We used a machine-learned model to estimate what the named method would give for every value below; these are not calculations or measurements. Some random noise has been added.

Within surrogate r2SCAN, the segregation energy for a single Ta interstitial at the Cr (bcc)/SiGe(110) interface (remark: an idealized interface) comes to -3.2 eV.
The surrogate HSE06 prediction for the defect-defect binding energy of the nearest-neighbour configuration of Pd at a site normally held by Ga and the Ti_Ga substitutional defect in zinc-blende GaP (remark: all defects neutral) is 0.9 eV.
With exchange and correlation described by surrogate r2SCAN, the segregation energy per atom (most stable interface position minus a position inside the semiconductor) for an extra Ru atom between lattice sites at the Ge(110) face beneath a layer of W (remark: an idealized interface) is about -3.0 eV.
Property: defect-pair binding energy; system: a pair of adjacent defects in SiGe, ordered as zinc blende (the real alloy is random) comprising Sb occupying one Si site and one Hf atom in place of a host Si atom (remark: all defects neutral); surrogate HSE06 value: 0.4 eV.
The surrogate r2SCAN+rVV10 prediction for the relaxed work of separation (impurity left on the energetically preferred surface) of a film of CuAu(101) on ZrO2(001) (tetragonal zirconia structure) with F at 11.6 atoms per nm² at the interface (remark: this method failed a lab check: a work of adhesion's change between two substrates) is 1.5 J/m².
The surrogate HSE06 result for the defect-pair binding energy (all species neutral, positive for attraction) of the nearest-neighbour configuration of an interstitial vanadium atom and an interstitial Li atom in SiGe, ordered as zinc blende (the real alloy is random) is about 0.7 eV.
The surrogate r2SCAN number for the relaxed work of separation (cost per unit area of detaching the film, with the impurity on the more favourable face) of the Cu(111)/B-ended ZrB2(0001) (aluminium diboride structure) interface with S at a coverage of 1/2 ML (remark: not checked against measurements) is 0.6 J/m2.
If you need the interstitial trapping energy for the vacancy-dopant cluster Ge4V in Si after capturing a single Cr interstitial (remark: all defects neutral), surrogate HSE06 gives 2.9 eV.
Surrogate r2SCAN work of adhesion (energy per area to part the interface into relaxed surfaces, leaving the impurity where the energy is lower) for the Cd(0001)/TiO2-ended BaTiO3(001) (cubic perovskite structure) junction incorporating an amount of O equivalent to 0.58 ML (remark: not checked against measurements): about 0.57 J/m².
The binding energy (cost of moving the two defects far apart, all species neutral) obtained with surrogate HSE06 for the nearest-neighbour pair of a single vanadium interstitial and a single W interstitial in Ge (Fd-3m) is about 1.4 eV.
System: Pd(001) deposited over 6.4 atoms of N per square nanometre on fluorite-type CdF2(111) (remark: not checked against measurements); functional: surrogate r2SCAN; work of separation: about 0.47 J/m².
The surrogate r2SCAN functional places the work of separation (relaxed, with the impurity staying on whichever surface gives the lower energy) for RuAl(110) on rock salt-type TiC(001) with 5.4 atoms of N per square nanometre between them (remark: not checked against measurements) at 2.8 J/m².
